{"formula": "Nb1 O4 Sc1", "sg": "No. 88", "case": "W incorporated on the Nb sublattice (W_Nb)", "xc": "ML-DD-RSH-CAM", "remark": "further charges may be stable", "trap level Et − Ev (0/−1) [eV]": 5.38}
{"formula": "TiTe/GaN (10-10) stack", "xc": "ML-r2SCAN", "γ_int [J m⁻²]": -0.81}
{"formula": "Cr(110) on Ti-ended Ti5Si3(10−11) (Mn5Si3 structure)", "xc": "ML-r2SCAN+rVV10", "remark": "this method failed a lab check", "W_sep [J m⁻²]": 3.63}
{"formula": "Ge3 O9 Rb2 Ti1", "sg": "No. 176", "xc": "ML-r2SCAN", "ion-clamped dielectric constant (r²SCAN)": 3.34}
{"formula": "V2Cr4Ga3C3", "sg": "C2/c", "case": "(31-1) surface", "xc": "ML-PBEsol", "surface energy per unit area [J m⁻²]": 2.08}
{"formula": "In1 Nb1 O4(201) surface", "sg": "No. 12", "xc": "ML-r2SCAN", "surface energy per unit area [J m⁻²]": 0.75}
{"formula": "Cu2ZnSiCsS3", "sg": "Cm", "case": "(010) surface", "xc": "ML-r2SCAN", "surface energy per unit area [J m⁻²]": 0.38}
{"formula": "Ni3Sn4/CdSe (0001) stack", "xc": "ML-r2SCAN", "γ_int [J m⁻²]": 0.66}